Estimates, from a fitted model

For each compound: ML-estimated thermal conductivity [W/(cm K)]; ML-estimated Debye temperature θ_D [kelvin]; ML-estimated elastic modulus [gigapascals]
Bi2Be2Eu 0.061 213 72
CdSe0.55S0.45 0.060 196 46.5
Tl3Al5O12 0.052 473 208
Sb3IO8 0.0493 351 127
ZrIrP 0.071 377 278
InAg11Te3Se4 0.00200 144 36.5
Sn12Os4Ce 0.0326 253 135
Ag1.9H0.1O 0.0147 156 32.7
Ba4LiGa5Te12 0.0063 166 35.9
Li3HoN2 (P-3m1) 0.052 574 185
PdLi2O3 (C2/m) 0.055 475 138
BiZnAu 0.214 141 47.4
Os4Nb3NaO16 0.0407 454 216
EuSiSe3 0.0119 206 47.8
pyrochlore yttrium zirconate 0.0218 579 232
Cu2VIn 0.213 259 116
Tl2Lu2GeS6 0.0084 197 51
Bi2NbTe4 0.0096 159 53
EuHO 0.0327 309 86
BiRbSeO (P4/nmm) 0.0076 169 44.2
ZnMgSe3F22 0.0126 217 22.1
Bi2Rb3I6Cl3 0.00236 122 17.5
K2Hg3Ge2S7.6O0.4 0.00497 176 34.1
NiO5SrTm2 (Pnma) 0.0245 389 189